A fitted model's guesses for materials that may not exist (not simulated directly):

Task: estimate the ML-r²SCAN result for Pd$_{6}$AlSb in P4/mmm.
Answer: electronic DOS g(E$_{F}$) 0.249 per eV per atom

Task: estimate the ML-r²SCAN result for PtNiAlHf$_{3}$C in I$\bar{4}$m2 (remark: probably metallic, and in good metals electrons carry most of the heat).
Answer: minimum phonon thermal conductivity 0.91 W/(m K)